Estimates, from a fitted model

ML-estimated E_g [eV]:
SnS1.78Se0.22: 1.94
Ca1 O5 Y2 Zn1: 4.82
AgGa3Sb2Se2: 0.69
Ge0.9Zr0.1Se2 [Pa-3]: 1.73
Mg0.93Zn2.022Ga0.0384Al0.0096O3 [P63mc]: 3.92
Ga1 In1 Na2 Se4: 2.62
CaZn(SeO3)2: 5.04
C2Se3 [P21/c]: 2.27
Rb1.96Cs0.04PdBr6: 1.56
Cd1 Fe4 Ni1 O8: 1.86
Ca1 Mg1 N2 Ni1: 1.14
Li2Co0.8Mn0.2Sn3S8: 1.32
B2 Ba3 Br6 Mg3 O24: 5.25
Tb2Sn1.6Ru0.4O7: 2.40
O13 Sr5 Zr4 [I4/mmm]: 5.28
Te0.9Se0.1F4: 5.15